Learned estimates of DFT results for materials that may not exist.

Calculations on Ba4PbSe5 (I4/m) with ML-HSE yield an estimated energy band gap of 2.8 eV.

With ML-r2SCAN+rVV10, we obtain for a neutral vacant La site in La6CuTe2 (P-62m) (La-rich limit) an E_form of 1.4 eV.

Calculations on amorphous Zr52Al31Ga9Mg8 oxide with ML-r2SCAN+rVV10 (remark: a learned potential made the glass) yield a ΔE_form of -3.4 eV per atom.

Calculations on Ge40As23Se37 glass (at.%) with ML-r2SCAN+D3 (remark: a learned potential made the glass) yield an energy of formation per atom of 0.0 eV per atom.

With ML-r2SCAN+rVV10, we obtain for ZrO2–Nb2O5–CaO–Y2O3 glass (49.4 mol% ZrO2, 16.9 mol% Nb2O5, 30.1 mol% CaO, 3.6 mol% Y2O3) (remark: a learned potential made the glass) a material density of 4.7 g cm⁻³.

With ML-r2SCAN+rVV10, we obtain for Cs8CaPu2HgBr18 (I4/mmm) a mh* of 18 mₑ.

Calculations on the (10-10) surface plane of BaSrCu2 (P6_3mc) with an ML model of the study of adsorption in HSE06 (starting from r2SCAN+rVV10's structures) yield a HSE06 adsorption energy of O of -1.8 eV.

With ML-HSE06 + SOC, we obtain for the junction between Al0.625Ga0.375P0.375As0.625 and Al0.3125Ga0.6875As0.625Sb0.375, coherently strained to (001)-oriented InP (remark: this method failed a lab check) a valence band offset Ev(Al0.625Ga0.375P0.375As0.625) − Ev(Al0.3125Ga0.6875As0.625Sb0.375) of -0.5 eV.

With ML-r²SCAN, we obtain for MnCrNi2As4 (I-4m2) a shear modulus of 41 GPa.

Calculations on the (111) surface plane of PrNiB4 (I4/mmm) with ML-RPBE yield an oxygen adsorption energy calculated with the RPBE functional of -1.3 eV.

With ML-r²SCAN, we obtain for an amorphous SiO2/HfO2 stack with an oxide layer whose cations are 50% boron and 50% scandium (remark: a learned potential made the glass; this method failed a lab check; the HfO2 is largely crystalline) a Vth change of -0.17 V.

With ML-HSE06 + SOC, we obtain for InP0.8125Sb0.1875/In0.625Al0.0625Ga0.3125As on InP(001) (remark: this method failed a lab check) a valence band offset Ev(InP0.8125Sb0.1875) − Ev(In0.625Al0.0625Ga0.3125As) of 0.1 eV.

With ML-r²SCAN, we obtain for Ag2CdGeTeS3 (Cm) a static relative permittivity of 11.

Calculations on ScP on top of AlP(001) with ML-r2SCAN with HSE06 band edges (remark: this method failed a lab check) yield an n-type Schottky barrier of 0.7 eV.

With ML-r²SCAN, we obtain for SiO2–Al2O3–GeO2 glass (59.9 mol% SiO2, 27.4 mol% Al2O3, 12.7 mol% GeO2) (remark: a learned potential made the glass) an εs of 5.6.

With ML-r²SCAN, we obtain for Na2Th2C5 (I4/mmm) an estimated energy band gap of 0.0 eV.

Calculations on Ca5Mn9Zn20Si6 (P4/mmm) with ML-r²SCAN yield a plasma frequency of 2.4 eV.

With ML-r²SCAN, we obtain for the (211) surface plane of Fe2ZrSi (P4_2/mmc) a work function Φ of 3.7 eV.

Calculations on Ba4Zn2Sn3S12 (I-42m) with ML-r2SCAN+rVV10, quasi-harmonic to first order yield a r2SCAN-calculated average linear thermal expansivity at room temperature of 13 ×10⁻⁶ K⁻¹.

With ML-r2SCAN, quasi-harmonic to first order, we obtain for PrScO3 (Pnma) a r2SCAN-calculated average linear thermal expansivity at room temperature of 7 ×10⁻⁶ K⁻¹.

With ML-r2SCAN+rVV10, we obtain for CaCN2(01-12)/SrNb2O6(010) (remark: this method failed a lab check) a separation work of 0.9 J m-2.

Calculations on Sc3Al2Ag3O9 (P-1) with ML-r2SCAN+U+rVV10 yield a heat of formation of -2.7 eV per atom.

With ML-r²SCAN, we obtain for a neutral S vacancy in Ag2CdGeS4 (I-4) (S-rich) an E_form of 2.0 eV.

With ML-RPBE, we obtain for the (010) surface plane of SbTi2S4 (Pmm2) a nitrogen adsorption energy calculated with the RPBE functional of 0.9 eV.

With ML-r²SCAN, we obtain for the (103) surface plane of KLiMgS2 (I-4m2) an IP of 4.8 eV.

Calculations on a Ba-on-H antisite in Ba2HOI (Cmme) (growth conditions most conducive to defect formation) with ML-r2SCAN with HSE06 band edges (remark: further charges may be stable) yield a defect formation enthalpy with the Fermi energy at midgap of 1.3 eV.

With ML-r²SCAN, we obtain for Hf15SnO32 (P1) an electron band mass of 3 mₑ.

Calculations on the Na3P(0001)/FeSi(110) heterointerface, fit 2 with ML-r2SCAN+rVV10 with HSE06 band edges yield a valence band offset Ev(Na3P) − Ev(FeSi) of -0.2 eV.

Calculations on the (1-11) surface plane of V2BiSbO8 (P1) with ML-r²SCAN yield an IP of 6.7 eV.

With ML-r2SCAN+rVV10, we obtain for the Pt-terminated PtCoO2(0001)/Sn(100) interface (remark: this method failed a lab check) an ideal work of separation (W_sep) of 4.1 J m-2.

Calculations on the junction between Ga0.375In0.625P and In0.0625Al0.9375P0.5625Sb0.4375, coherently strained to (001)-oriented Al0.25Ga0.75As with ML-HSE06 + SOC (remark: this method failed a lab check) yield a valence band offset Ev(In0.625Ga0.375P) − Ev(In0.0625Al0.9375P0.5625Sb0.4375) of -0.5 eV.

Calculations on Sc0.41Al0.38Y0.21O0.85N0.44 glass with ML-r²SCAN (remark: a learned potential made the glass) yield an energy of formation per atom of -2.7 eV per atom.